Approximate values from a learned model for known or invented materials (not first-principles results):

crystal & space group & functional & excess of the least direct gap over the band gap by DD-r2SCANH [eV] \\
\hline
GaTi2TaO8 & P2/c & ML-DD-r2SCANH with spin-orbit coupling & 0.049 \\
Hf3Ag6Bi2Se12 & P21 & ML-DD-r2SCANH with spin-orbit coupling & 0.207 \\
CaAg2Se2 & P-3m1 & ML-DD-r2SCANH with spin-orbit coupling & 0.000 \\
NbO2I & Pnma & ML-DD-r2SCANH & 0.106 \\
Sr2CaGeSe2S2 & Ibam & ML-DD-r2SCANH with spin-orbit coupling & 0.027 \\
In3GaO6 & R-3 & ML-DD-r2SCANH with spin-orbit coupling & 0.091 \\
barium zirconium selenide (BaZrSe3) & Pnma & ML-DD-r2SCANH with spin-orbit coupling & 0.000 \\
Ba3PbSe4 & Pm-3m & ML-DD-r2SCANH with spin-orbit coupling & 0.000 \\